# Machine-learning estimates

When monoclinic MnTiO(PO$_4$) [C2/c] is calculated with ML-r²SCAN+U, with HSE06's ε∞, the static dielectric constant is 26.2.
We ran ML-r²SCAN+rVV10 on Pm-3m FeCo(110) on Fm-3m CaO(100) (remark: this method failed a lab check) and found that its work of separation is 1.00 J/m².
We ran ML-r²SCAN+rVV10 with HSE06 band edges on Ru(10$\bar{1}$0) (P6$_3$/mmc) on top of InGaP$_2$(100) (P$\bar{4}$m2) [zincblende (110)] (remark: this method failed a lab check) and found that its electron barrier is 0.72 eV.
We ran ML-DFT (r2SCAN) on the (103) surface of GaAl4As5 [I-4] and found that its surface energy is 0.91 J/m².
When Li2SrPbV2O8 [P-4] is calculated with ML-DFT (r2SCAN), the electronic permittivity by r2SCAN is 3.92.
When V3Pt on 4H-SiC(0001) is calculated with ML-r²SCAN with HSE06 band edges (remark: this method failed a lab check), the electron barrier is 1.06 eV.
We ran ML-hybrid DFT (HSE06) on rhombohedral CuV$_3$O$_8$(01$\bar{1}$2) surface [R3] (from the bulk band edges) and found that its ionization potential is 7.44 eV.
We ran ML-DFT (r2SCAN) on the (010) surface of Y10Zn2Pd5S3 [Cmcm] and found that its work function is 3.02 eV.
When amorphous Ge42S40Se18 is calculated with an ML model of a learned potential, the density is 3.62 g/cm³.
We ran ML-DFT (r2SCAN) on orthorhombic KCdAlF$_6$ [Imma] and found that its mean electron effective mass is 0.64 electron masses.
We ran ML-r²SCAN+rVV10 on cubic CaZnTi$_2$N$_4$ [P2$_1$3] and found that its formation energy is -1.30 eV per atom.
We ran ML-DFT (r2SCAN) on orthorhombic LiAgS [Cmme] and found that its estimated band gap is 2.14 eV.
We ran ML-DFT (r2SCAN) on AuLa2Te4(0 0 1) surface [No. 11] and found that its adsorption energy of CO by r2SCAN is -0.48 eV.
When Bi3SbPb4Se4 [P213] is calculated with ML-HSE06 with spin-orbit coupling where it matters, averaged at 300 K, over all directions, the mean hole mass in HSE06 is 0.208 mₑ.
When hexagonal Hf$_4$PbGe$_2$ [P6$_3$/mmc] is calculated with ML-SCAN, the estimated band gap is 0.00 eV.
We ran ML-DFT (r2SCAN) on amorphous Fe$_{52}$B$_{39}$W$_9$ alloy (remark: a learned potential made the glass) and found that its density is 8.60 g/cm³.